Estimated by a model fitted to DFT

{"formula": "C2/c LaNbO₄(22-1) on a R-3m RbDyO₂(10-14) substrate", "xc": "ML-estimated r²SCAN+rVV10", "work of separation [J/m²]": 1.09}
{"formula": "AgMg(110) on SrO(001) (rock salt structure)", "xc": "ML-estimated r²SCAN+rVV10", "remark": "this method failed a lab check: a work of adhesion's change between two substrates", "work of separation [J/m²]": 0.7}
{"formula": "C2/m BiS2(10-1) on P4/nmm BaZrN2(001)", "xc": "ML-estimated r²SCAN+rVV10", "work of separation [J/m²]": 1.19}
{"formula": "P4₂/mnm MgF₂(101) on a P2₁ Te₂O₅(10-1) substrate", "xc": "ML-estimated r²SCAN+rVV10", "work of separation [J/m²]": 1.13}
{"formula": "Fm-3m ThGe(100) on a P-4m2 AlGaAs₂(100) [zincblende (110)] substrate", "xc": "ML-estimated r²SCAN+rVV10", "remark": "this method failed a lab check: work of separation", "work of separation [J/m²]": 1.17}
{"formula": "Im-3m W(100) on a Pnma TiSi(001) substrate", "xc": "ML-estimated r²SCAN+rVV10", "work of separation [J/m²]": 4.92}
{"formula": "V(110) on a TiC(001) substrate", "xc": "ML-estimated r²SCAN+rVV10", "remark": "this method has passed no lab check, and failed one on pairs that react", "work of separation [J/m²]": 4.33}
{"formula": "P-3m1 ZrTe₂(0001) on an I-42d CuInSe₂(110) substrate", "xc": "ML-estimated r²SCAN+rVV10", "remark": "this method failed a lab check: work of separation", "work of separation [J/m²]": 0.22}